Estimates, from a fitted model

Columns: ML-estimated bulk modulus K [GPa]; ML-estimated linear thermal expansion coefficient [10⁻⁶/K]; ML-estimated melting point [K]; ML-estimated formation enthalpy [eV/at.]; ML-estimated thermal conductivity [W/(m K)]
H2 O9 Si2 Sr4, 74 12 1672 -3.00 1.78
Li3ZnI3Cl2, 16.6 36 668 -1.50 0.79
Ga1 Ge2 Li1 O6, 112 6.8 1533 -2.12 5.7
La-Nb compound La6Nb23, 110 6.9 1775 0.05 13.0
Rb0.92Na1.08MgC2O6, 54 22 1039 -2.14 2.03
C1 O5 Tb2, 127 10 1903 -3.15 2.44
RbBr0.8Cl0.2, 14.7 39 947 -2.07 1.98
dysprosium rhodium oxide DyRhO3, 200 8.0 2045 -2.50 4.45
Tl9Zn3BiCl18, 19.2 27 625 -1.18 0.327
Ca1 Ge3 Ir1, 98 13 1286 -0.54 16.8
Al1 Ge1 K1 O4, 53 11 1519 -2.62 3.06
P4/nmm BaCoAsF, 66 16 1444 -1.92 4.00
Fe0.87W0.13, 179 9 1655 0.05 16.3
Ag2Hg3C8N8O8, 16.1 20 482 -0.20 1.14
Al4 Ge4 K2 O15, 58 9 1580 -2.64 3.05
Eu1 I3 O12, 48.5 18 756 -0.78 2.83